Estimates, from a fitted model

Columns: ML-estimated atomic volume [Å³]; ML-estimated thermal conductivity [W/(m K)]; ML-estimated enthalpy of formation [eV atom⁻¹]
Co₄Cu₂Ge₅Mn₂ = 13.21, 12, -0.20
Yb2Mg17 = 24.8, 34, -0.07
CdMn₂O₆Pr = 11.33, 3.1, -2.36
Bi₂CaO₉Sb₂ = 13.24, 1.7, -1.83
BrF₂KO₂ = 17.35, 0.8, -1.14
Ag₅AlEu = 20.3, 38, -0.21
Bi₃Ni₂Sn₂ = 23.1, 14, -0.13
CaH₁₆C₈Au₂N₈ = 11.21, 2.0, -0.02
AuIS = 29.4, 1.1, 0.01
Ge0.28Sn0.72Sb2Te4 (R-3m) = 31.4, 0.65, -0.20
NaO₄RbS = 14.95, 1.3, -2.09
Ag₂₀LuTi₂ = 17.39, 32, -0.02
As₇Cu₉Dy₂Mn₃ = 15.78, 2.8, -0.43
Ba₂Co₃NaO₆ = 14.81, 2.1, -1.98
C₇H₄Bi₄FGaO = 16.08, 1.9, -0.09
ZnTe0.9Se0.1 = 27.5, 5.8, -0.63
RhS₃Zr (#62) = 18.43, 4.5, -1.23
AlHgTe₄Yb = 32.2, 0.75, -0.80
Li₄P₃Ta = 17.91, 3.6, -0.75
Hg₂H₉C₅BrCl₄O₂ = 14.68, 0.71, -0.41
Br₃C₉CrH₉S₂ = 14.00, 1.9, -0.11
K3Sn0.7Ti0.3HF8 = 15.54, 1.2, -2.88
Fe₄Hg₃O₁₂Yb = 11.52, 2.8, -1.49
C₃ClIn₈O₂₅ = 14.04, 3.0, -1.42